Estimates, from a fitted model

Columns: ML-estimated band gap [eV]; ML-estimated thermal conductivity [W m⁻¹ K⁻¹]; ML-estimated volume per atom [Å³]; ML-estimated highest phonon frequency [wavenumbers]; ML-estimated Debye temperature θ_D [K]
Sn4Se2.7Te0.3S is 0.8, 0.72, 27, 230, 193
InAs$_{0.94}$Sb$_{0.06}$ is 0.35, 11.0, 28, 220, 243
FeCuSF is 1.7, 2.65, 14.2, 430, 292
Cd4SSe2Te is 1.6, 2.46, 28, 270, 181
Cs$_2$KInCl$_6$ is 4.8, 0.73, 32, 310, 172
CsPb0.76Sn0.24I3 is 1.5, 0.251, 46, 120, 111
Ca1.7Ba0.3FeMoO6 is 0.8, 2.00, 12.0, 760, 474
Sr$_3$Co$_2$Br$_2$O$_5$ is 1.9, 2.35, 16.3, 590, 291
Sc0.26CuBiSe0.74O is 0.65, 0.77, 17.5, 460, 214
K$_2$La$_{0.6}$Nd$_{1.4}$Ti$_3$O$_{10}$ is 3.4, 1.66, 13.1, 850, 495
Tl$_{0.7}$K$_{0.3}$S (P$\bar{6}$2m) is 1.7, 0.57, 27, 320, 156
Ti$_{0.9}$Tl$_{0.1}$Br$_3$ (P6$_3$/mcm) is 1.3, 0.71, 30, 290, 135
SnEuS2 is 1.3, 1.10, 25, 240, 233
RuSi$_{0.29}$Sn$_{0.71}$ is 0.17, 18.5, 15.7, 350, 340
ZnHg2.5Cd0.5S2Cl4 is 2.6, 0.415, 26, 410, 153
Ba$_4$SnB$_4$Se$_{12}$ is 2.0, 0.75, 27, 820, 178
Al2In2SnS7 is 2.8, 0.94, 24, 490, 245
Ba$_{2.94}$Fe$_2$TePb$_{0.06}$O$_9$ is 2.2, 2.85, 13.6, 710, 403
CsPb$_{0.34}$Sn$_{0.66}$Br$_3$ is 1.9, 0.368, 39, 130, 130
TbSBr is 3.4, 1.66, 28, 300, 195
Ba$_2$GdAlSe$_5$ is 2.6, 0.75, 29, 350, 212
EuSiAg$_2$O$_4$ is 2.3, 1.65, 14.0, 840, 279
KIn$_{0.63}$W$_{1.37}$O$_6$ is 4.1, 2.25, 16.8, 990, 258
NiBe4Se5 is 1.3, 4.86, 17.1, 560, 336